Estimated by a model fitted to DFT

ML-estimated r²SCAN+rVV10 run on ScNi2(111) (Fd-3m) grown on LiTl(100) (Pm-3m) finished: work of separation W_sep = 2.16 J m-2
ML-estimated r²SCAN+rVV10 run on manganese(II) fluoride (110) (P4_2/mnm) grown on silicon nitride (10-10) (P6_3/m) finished: work of separation W_sep = 1.51 J m-2
ML-estimated r²SCAN+rVV10 run on ZrPtGe(001) (Pnma) grown on CoPt(100) (P4/mmm) finished: work of separation W_sep = 3.97 J m-2
ML-estimated r²SCAN+rVV10 run on Pa-3 ZnSe2(100) on F-43m BP(100) finished: work of separation W_sep = 2.54 J m-2
ML-estimated r²SCAN+rVV10 run on yttrium fluoride (101) (Pnma) grown on lanthanum oxide (0001) (P-3m1) finished: work of separation W_sep = 1.24 J m-2
ML-estimated r²SCAN+rVV10 run on tungsten monoboride (001) (I4_1/amd) grown on HoMg(100) (Pm-3m) finished: work of separation W_sep = 3.42 J m-2
ML-estimated r²SCAN+rVV10 run on CoGa3(111) (P4_2/mnm) grown on cadmium(0001) (P6_3/mmc) finished: work of separation W_sep = 1.37 J m-2
ML-estimated r²SCAN+rVV10 run on Fm-3m Pd(100) on P-31m BaSb2O6(11-20) (remark: this method failed a lab check: work of separation) finished: work of separation W_sep = 1.52 J m-2